Pd(100)/single-layer α-In2Se3 (tetrahedral In down) was studied in ML-r2SCAN+rVV10, where its work per unit area to rigidly separate the interface equals 1.85 J/m2.
Mg(0001)/single-layer BiOCl was studied in ML-r2SCAN+rVV10, where its work per unit area to rigidly separate the interface equals 0.33 J/m2.